Surrogate-model predictions

Task: estimate the ML-predicted r2SCAN result for interstitial chromium (Cr_i) diffusion in tetragonal SnO (q=+1).
Answer: migration barrier 0.61 eV